ML estimates for known or invented materials (not first-principles results)

When CuMn2GaO6 (P1) is calculated with ML-r2SCAN+U, the specific isochoric heat capacity cv at T = 298 K is 0.55 J/g·K.
When rubidium lithium cobalt oxide (RbLiCo₂O₃) (P4₂/mnm, no. 136) is calculated with ML-r2SCAN, the specific isochoric heat capacity cv at T = 298 K is 0.55 J/g·K.
We ran ML-r2SCAN on NiGe₃Te₄ (I4̄2m, no. 121) and found that its specific isochoric heat capacity cv at T = 298 K is 0.24 J/g·K.
When lanthanum copper selenide (La₂CuSe₄) (P2₁/c, no. 14) is calculated with ML-r2SCAN, the specific isochoric heat capacity cv at T = 298 K is 0.26 J/g·K.
When potassium thallium platinum oxide (K₂Tl₂PtO₆) (C2/m, no. 12) is calculated with ML-r2SCAN, the specific isochoric heat capacity cv at T = 298 K is 0.29 J/g·K.
We ran ML-r2SCAN on francium sodium aluminum fluoride (Fr₂NaAlF₆) (R3̄m, no. 166) and found that its specific isochoric heat capacity cv at T = 298 K is 0.37 J/g·K.
When LaInH₆C₃O₅ (Pm, no. 6) is calculated with ML-r2SCAN, the specific isochoric heat capacity cv at T = 298 K is 0.59 J/g·K.
We ran ML-r2SCAN on BeCdSi2As4 (I-4) and found that its specific isochoric heat capacity cv at T = 298 K is 0.36 J/g·K.
When lutetium iron copper oxide (Lu₆FeCuO₁₀) (C2/m, no. 12) is calculated with ML-r2SCAN, the specific isochoric heat capacity cv at T = 298 K is 0.28 J/g·K.
We ran ML-r2SCAN on double perovskite Eu₂MgIrO₆ and found that its specific isochoric heat capacity cv at T = 298 K is 0.33 J/g·K.
When ErZn₃O₂(SeO₃)₂Cl (Pmmn, no. 59) is calculated with ML-r2SCAN, the specific isochoric heat capacity cv at T = 298 K is 0.44 J/g·K.
We ran ML-r2SCAN+rVV10 on NaPrSiSe₄ (P1̄, no. 2) and found that its specific isochoric heat capacity cv at T = 298 K is 0.32 J/g·K.
When strontium lanthanum aluminum oxide (SrLaAl₃O₇) (Cmm2, no. 35) is calculated with ML-r2SCAN, the specific isochoric heat capacity cv at T = 298 K is 0.51 J/g·K.
When Ag₃TaI₂F₆ (C2/m, no. 12) is calculated with ML-r2SCAN, the specific isochoric heat capacity cv at T = 298 K is 0.30 J/g·K.
We ran ML-r2SCAN on MgAl₂Si₃Pd₃S₁₃ (Cm, no. 8) and found that its specific isochoric heat capacity cv at T = 298 K is 0.52 J/g·K.
When manganese cobalt titanium oxide (MnCoTiO₄) (Cm, no. 8) is calculated with ML-r2SCAN, the specific isochoric heat capacity cv at T = 298 K is 0.61 J/g·K.
We ran ML-r2SCAN+rVV10 on Sr₂SiTe₂Se₂ (P2₁/m, no. 11) and found that its specific isochoric heat capacity cv at T = 298 K is 0.27 J/g·K.
When HfTaVSnTe7 (Imm2) is calculated with ML-r2SCAN+rVV10, the specific isochoric heat capacity cv at T = 298 K is 0.19 J/g·K.
When the La-Ga-Al compound La₃Ga₂Al (P4/mmm, no. 123) is calculated with ML-r2SCAN, the specific isochoric heat capacity cv at T = 298 K is 0.25 J/g·K.
We ran ML-r2SCAN+U on CoMnO₂(OH) (Cmc2₁, no. 36) and found that its specific isochoric heat capacity cv at T = 298 K is 0.60 J/g·K.
We ran ML-r2SCAN on Ga2Si2O7 (P-1) and found that its specific isochoric heat capacity cv at T = 298 K is 0.57 J/g·K.
We ran ML-r2SCAN on Cs₆Li₃Np₉P₄S₃₄ (I222, no. 23) and found that its specific isochoric heat capacity cv at T = 298 K is 0.30 J/g·K.
We ran ML-r2SCAN+rVV10 on Lu2GeSe4 (Fd-3m) and found that its specific isochoric heat capacity cv at T = 298 K is 0.23 J/g·K.
When tantalum germanide (Ta₅Ge₃) (P6₃/mcm, no. 193) is calculated with ML-r2SCAN, the specific isochoric heat capacity cv at T = 298 K is 0.17 J/g·K.